Predictions of a model fitted to DFT for possibly hypothetical materials:

ML-r2SCAN run on Y2CuSn (space group Amm2), (011) surface finished: electron work function = 3.25 eV
ML-r2SCAN+rVV10 run on RbSn6Sb8O21 (space group P-31m, trigonal), (0001) facet finished: electron work function = 3.80 eV
ML-r2SCAN run on Sc3Zn3N (space group Fd-3m), (100) surface finished: electron work function = 3.31 eV
ML-r2SCAN run on Ni2ZrIn (space group P4/mmm, tetragonal), (212) facet finished: electron work function = 3.98 eV
ML-r2SCAN run on Ca2RhPdN (space group P4/mmm, tetragonal), (112) facet finished: electron work function = 2.99 eV
ML-r2SCAN+rVV10 run on Th2Ge3S (space group Pmma), (001) surface finished: electron work function = 3.87 eV
ML-PBEsol run on VTiC (space group Imma, orthorhombic), (110) facet finished: electron work function = 4.06 eV
ML-r2SCAN run on SrY6Te2C5 (space group P-1), (001) surface finished: electron work function = 3.18 eV
ML-r2SCAN run on Ni3Cu2Al2 (space group C2/m, monoclinic), (20-1) facet finished: electron work function = 4.53 eV
ML-r2SCAN run on Zr2VGa2 (space group P4/mbm), (211) surface finished: electron work function = 4.01 eV
ML-r2SCAN run on HfTiMoZn (space group P4mm, tetragonal), (102) facet finished: electron work function = 4.19 eV
ML-r2SCAN run on Cs3B2Te4C16 (space group P4_2/mcm, tetragonal), (001) facet finished: electron work function = 2.66 eV
ML-r2SCAN+rVV10 run on InBi4Po7 (space group P-3m1), (10-13) surface finished: electron work function = 4.39 eV
ML-r2SCAN run on NaLa2S3 (space group C2/m, monoclinic), (131) facet finished: electron work function = 2.27 eV
ML-r2SCAN run on Tl3Ni4GeAs4 (space group P2_1/m, monoclinic), (010) facet finished: electron work function = 3.88 eV
ML-r2SCAN run on Hf5V3Ga2Cu6 (space group Cmc2_1, orthorhombic), (100) facet finished: electron work function = 4.13 eV
ML-r2SCAN run on VGe2 (space group Cmce, orthorhombic), (021) facet finished: electron work function = 4.52 eV
ML-r2SCAN run on Ni2RhBi4 (space group C2/m, monoclinic), (201) facet finished: electron work function = 4.18 eV
ML-r2SCAN+rVV10 run on CdBi2 (space group I4_122, tetragonal), (411) facet finished: electron work function = 4.23 eV
ML-r2SCAN run on Ce2NiGe3 (space group P6/mmm, hexagonal), (21-30) facet finished: electron work function = 3.50 eV
ML-PBEsol run on La2Pd4GaP3 (space group P-4m2, tetragonal), (001) facet finished: electron work function = 3.90 eV
ML-r2SCAN run on Ba8MgIn2 (space group Immm), (011) surface finished: electron work function = 2.29 eV
ML-r2SCAN run on Ca3Ag6Ga5 (space group Immm, orthorhombic), (011) facet finished: electron work function = 3.57 eV
ML-r2SCAN run on MoGa (space group P-6m2), (11-22) surface finished: electron work function = 4.41 eV
ML-PBEsol run on HfMnSb2 (space group P-3m1, trigonal), (01-12) facet finished: electron work function = 4.48 eV
ML-r2SCAN run on BaN2 (space group C2/c, monoclinic), (100) facet finished: electron work function = 2.09 eV
ML-r2SCAN run on Pr18Mg3V4Fe7Ni5 (space group Immm, orthorhombic), (010) facet finished: electron work function = 2.82 eV
ML-r2SCAN run on Ca9Mg4Ni (space group P63/mmc), (0001) surface finished: electron work function = 2.93 eV
ML-r2SCAN run on Mg2ZrN2 (space group P-3m1), (10-11) surface finished: electron work function = 2.99 eV
ML-r2SCAN run on Ni2Ge3MoPd4Ru (space group Amm2), (131) surface finished: electron work function = 4.77 eV
ML-r2SCAN run on InZr3Mn2 (space group P6_3/mmc, hexagonal), (10-12) facet finished: electron work function = 3.61 eV
ML-r2SCAN run on LaRh (space group P63/mmc), (10-10) surface finished: electron work function = 2.25 eV